Estimates, from a fitted model

For each compound: ML-estimated bandgap [electronvolts]; ML-estimated atomic volume [Å³]; ML-estimated Vickers hardness [GPa]; ML-estimated Debye temperature [K]
K0.4Na1.6Zn3S4: 3.41 20.9 1.6 295
BClO2Zn: 5.75 13.92 3.8 356
KO6Pr0.7Te2Y0.3: 3.57 17.48 3.2 261
PSbSe3: 1.53 26.3 1.1 177
Ag3AuS1.88Se0.12: 1.29 19.56 0.70 135
CsIn0.3Ho0.7P2O7: 5.89 16.11 4.6 342
EuMgS4Si: 2.65 22.7 2.7 303
Hf2In7NaS15: 1.89 22.7 2.6 239
triclinic Ag2As4O14Zn3 (P-1): 3.24 12.87 4.5 332
Sr2PdF6: 3.49 15.59 2.9 327
Rb0.95K0.05F: 10.00 22.7 0.36 228
Sr0.75Lu2Zn0.25S4: 2.66 22.8 4.2 268
Ca2ClNaO6: 5.12 12.82 2.6 436
La3O11Sc3Te: 4.07 13.69 7.4 440
LiCoP0.8S0.2O4: 4.02 10.71 5.6 535
Li3.9Al1.1TeO6: 4.99 9.48 5.7 589
monoclinic GeNiS3 (C2/m): 1.56 18.95 2.9 264
CdK2O6S2: 5.28 15.63 2.0 304
Rb0.5EuScCu0.5S3: 1.49 22.6 2.7 278
orthorhombic AlLiO6Se2 (Pnma): 5.83 11.84 5.2 434
hexagonal Mo0.99Co0.01S2 (P63/mmc): 1.81 17.61 5.6 308
Rb2Hg3Sn2Te8: 1.06 36.2 0.9 118
monoclinic Na3Se11Ta2Te (Cc): 1.53 26.2 1.4 168
CsInSe6Si2: 2.39 29.3 2.1 171